{"formula": "CoRu2Cu", "sg": "Cm", "xc": "ML-r²SCAN", "absorption of a small sphere in water (400 to 700 nm) [μm²/μm³]": 7.57}
{"formula": "Cs2AsHCl6", "sg": "Cm", "xc": "ML-r²SCAN+rVV10 shifted to the HSE06 gap", "Abbe number": 21.4}